Wherever a method is named below, the value is a machine-learned estimate of what it would give, not a calculation or measurement. Some random noise has been added.

What does estimated HSE06 give for the pair binding energy (neutral charge states, negative if unbound) of an interstitial Zr atom and C substituting for Ge on neighbouring sites in SiGe, ordered as zinc blende (the real alloy is random)? 0.6 eV.
Using estimated HSE06, we find that the interstitial detachment energy (cost of moving the added interstitial far from the cluster, all species neutral) for Nb at an interstitial site added to a vacancy whose nearest neighbours include three Sn in Si is 1.66 eV.
Estimated HSE06 | substitutional Br adjacent to a substitutional Pd atom in Ge | pair stabilization energy (energy saved by combining two neutral defects into a neutral complex) | 1.75 eV
The defect-defect binding energy for an interstitial Pt atom with a single N interstitial as its nearest neighbour in Si (Fd-3m) (remark: all defects neutral), according to estimated HSE06, is about 2.5 eV.
Property: defect binding energy (pair and separate parts all uncharged, positive means bound); system: a complex of substitutional Mo on the Ge site and a substitutional Hf atom at nearest-neighbour separation in germanium; estimated HSE06 value: 1.41 eV.
In the case of the vacancy-dopant cluster Zn2V in Si with Zn at an interstitial site attached, the interstitial trapping energy (energy before capture minus energy after, neutral charge states throughout) from estimated HSE06 is 3.58 eV.
Question: For a defect pair in SiGe, ordered as zinc blende (the real alloy is random) with Y occupying one Ge site next to one Zr atom in an interstitial position, what is the neutral-state binding energy in estimated HSE06? Answer: 2.5 eV.
In this work, the interstitial trapping energy (energy before capture minus energy after, neutral charge states throughout) for the Mn interstitial trapped by the dopant-decorated vacancy GeV in Si at the estimated HSE06 level is 3.9 eV.
The predicted total neutral-cluster binding energy for a dopant-vacancy complex of composition MgAsV in germanium, using estimated HSE06, is about 3.4 eV.
When As substituting for Ge immediately neighbouring the W interstitial in Ge is treated with estimated HSE06, the association energy (energy released on pairing, with all species neutral) is 0.3 eV.
We report the estimated HSE06 binding energy (neutral pair relative to its separate neutral parts, positive if bound) for SiGe (F-43m) containing a single C atom replacing Si and an interstitial Al atom as nearest neighbours as 1.2 eV.
The estimated HSE06 number for the neutral-state binding energy of the first-neighbour pair formed by one Zr atom in place of a host Si atom and substitutional Na on the Si site in silicon is 2.4 eV.
System: the vacancy-dopant cluster Bi4V in Ge (Fd-3m) with a single Li interstitial attached; functional: estimated HSE06; interstitial binding energy (relative to the existing neutral cluster and a distant neutral interstitial, positive if bound): 0.68 eV.
Question: For the complex formed when an interstitial Sc atom joins the In2V cluster in silicon (remark: all defects neutral), what is the binding energy of the added interstitial in estimated HSE06? Answer: 2.2 eV.
In the case of substitutional C on the Si site with B at a site normally held by Ge as its nearest neighbour in SiGe (F-43m), the neutral-pair binding energy (positive when the pair is more stable than its separate neutral parts) from estimated HSE06 is -0.3 eV.
Going by estimated HSE06, the pair binding strength (energy by which the neutral pair lies below its separate neutral constituents) for the Pt_i defect and Zn on the Ge sublattice side by side in Ge (Fd-3m) should be 1.5 eV.
Evaluating the pair binding energy (energy of the isolated neutral defects minus that of the neutral pair) for the Te-on-Ge substitution with a single Pt atom replacing Ge as its nearest neighbour in Ge with estimated HSE06 gives about 1.9 eV.
